Machine-learning estimates, not calculations

Task: estimate the ML-HSE result for a Sn–Bi defect pair (Sn(Ge)–Bi(Si)) in zinc-blende Si₀.₅Ge₀.₅ (alloy in an ordered configuration) (remark: shallow levels aren't counted).
Answer: E(+1/-1) - E_VBM 1.04 eV